Values estimated by a neural network for materials that may not exist:

When amorphous SiO2/HfO2 with an oxide layer of Y is calculated with ML-DFT (r2SCAN) (remark: a learned potential made the glass; this method failed a lab check; the HfO2 is largely crystalline), the threshold shift is -0.389 V. When amorphous SiO2/HfO2 with an oxide layer of 50% Ra and 50% P is calculated with ML-DFT (r2SCAN) (remark: a learned potential made the glass; this method failed a lab check; the HfO2 is largely crystalline), the threshold shift is -0.846 V. We ran ML-DFT (r2SCAN) on (Pm,Te)Ox-inserted amorphous SiO2/HfO2 (inserted cations: 75% Pm, 25% Te) (remark: a learned potential made the glass; this method failed a lab check; the HfO2 is largely crystalline) and found that its threshold shift is -0.529 V. When amorphous SiO2/HfO2 with an oxide layer of Mo is calculated with ML-DFT (r2SCAN) (remark: a learned potential made the glass; this method failed a lab check; the HfO2 is largely crystalline), the threshold shift is -0.245 V. We ran ML-DFT (r2SCAN) on (Ag,Li)Ox-inserted amorphous SiO2/HfO2 (inserted cations: 75% Ag, 25% Li) (remark: a learned potential made the glass; this method failed a lab check; the HfO2 is largely crystalline) and found that its threshold shift is -0.979 V. When (Rb,U)Ox-inserted amorphous SiO2/HfO2 (inserted cations: 75% Rb, 25% U) is calculated with ML-DFT (r2SCAN) (remark: a learned potential made the glass; this method failed a lab check; the HfO2 is largely crystalline), the threshold shift is -1.337 V. We ran ML-DFT (r2SCAN) on (Ho,U)Ox-inserted amorphous SiO2/HfO2 (inserted cations: 75% Ho, 25% U) (remark: a learned potential made the glass; this method failed a lab check; the HfO2 is largely crystalline) and found that its threshold shift is -0.231 V. We ran ML-DFT (r2SCAN) on (Gd,Te)Ox-inserted amorphous SiO2/HfO2 (inserted cations: 50% Gd, 50% Te) (remark: a learned potential made the glass; this method failed a lab check; the HfO2 is largely crystalline) and found that its threshold shift is -0.532 V. We ran ML-DFT (r2SCAN) on (Ge,Ga)Ox-inserted amorphous SiO2/HfO2 (inserted cations: 75% Ge, 25% Ga) (remark: a learned potential made the glass; this method failed a lab check; the HfO2 is largely crystalline) and found that its threshold shift is -0.006 V. When (Ag,Ta)Ox-inserted amorphous SiO2/HfO2 (inserted cations: 50% Ag, 50% Ta) is calculated with ML-DFT (r2SCAN) (remark: a learned potential made the glass; this method failed a lab check; the HfO2 is largely crystalline), the threshold shift is -0.670 V. We ran ML-DFT (r2SCAN) on (Ca,Gd)Ox-inserted amorphous SiO2/HfO2 (inserted cations: 75% Ca, 25% Gd) (remark: a learned potential made the glass; this method failed a lab check; the HfO2 is largely crystalline) and found that its threshold shift is -0.781 V. We ran ML-DFT (r2SCAN) on (Nd,Hg)Ox-inserted amorphous SiO2/HfO2 (inserted cations: 75% Nd, 25% Hg) (remark: a learned potential made the glass; this method failed a lab check; the HfO2 is largely crystalline) and found that its threshold shift is -0.759 V.